Machine-learning estimates, not calculations

compound, theory, remark, result
TmIn₃ (100) on Ca (100), estimated r2SCAN+rVV10, -, interface separation energy 1.64 J/m2
Pm-3m PrHg(110) on P21/c SrNb2O6(010), estimated r2SCAN+rVV10, this method failed a lab check: work of separation, interface separation energy 1.39 J/m2
Nb₂GaC (0001) on BaMg₂Sb₂ (0001), estimated r2SCAN+rVV10, this method failed a lab check: work of separation, interface separation energy 2.23 J/m2
R-3m PtCoO2(0001) on I4/mmm CsAuCl3(001), estimated r2SCAN+rVV10, this method failed a lab check: work of separation, interface separation energy 0.62 J/m2
MoGe₂ (101) on Pd₇Se₄ (100), estimated r2SCAN+rVV10, -, interface separation energy 2.65 J/m2
Zr(0001) on TaN(10−10) (tungsten carbide structure), estimated r2SCAN+rVV10, "this method has passed no lab check, and failed one on pairs that react", work of interfacial separation per unit area 4.1 J/m2
GeSb₂Te₄ (0001) on AgCu₂PS₄ (010), estimated r2SCAN+rVV10, -, interface separation energy 0.32 J/m2
Pd (111) deposited on TaN-terminated Ta₂N (101̄1), estimated r2SCAN+rVV10, "this method has passed no lab check, and failed one on pairs that react", work of interfacial separation per unit area 3.74 J/m2